# Surrogate-model predictions (not calculations)

- amorphous Ta42Si44Al14: ML-r²SCAN (remark: a learned potential made the glass) volumetric mass density 9.78 g/cm3
- amorphous SbTeS (atomic ratio Sb:Te:S = 7:70:23): ML-r2SCAN+rVV10 (remark: a learned potential made the glass) volumetric mass density 5.19 g/cm3
- amorphous Sc–La–O (37.2 at.% Sc, 2.8 at.% La and 60 at.% O): ML-r2SCAN+rVV10 (remark: a learned potential made the glass) volumetric mass density 4.09 g/cm3
- amorphous silicon-antimony-tellurium (25 at.% Si, 17 at.% Sb and 58 at.% Te): ML-r2SCAN+rVV10 (remark: a learned potential made the glass) volumetric mass density 4.80 g/cm3
- amorphous Sb5As5Te90: ML-r2SCAN+rVV10 (remark: a learned potential made the glass) volumetric mass density 5.76 g/cm3
- amorphous Bi61Cr39 oxide: ML-r2SCAN+rVV10 (remark: a learned potential made the glass) volumetric mass density 7.15 g/cm3
- amorphous B–Mg–O (30.9 at.% B, 11.4 at.% Mg and 57.7 at.% O): ML-r2SCAN+rVV10 (remark: a learned potential made the glass) volumetric mass density 2.27 g/cm3
- amorphous Si–Nb–Sc–Hf–O–N (18.4 at.% Si, 6.9 at.% Nb, 4.9 at.% Sc, 4.5 at.% Hf, 54.8 at.% O and 10.4 at.% N): ML-r2SCAN+rVV10 (remark: a learned potential made the glass) volumetric mass density 4.08 g/cm3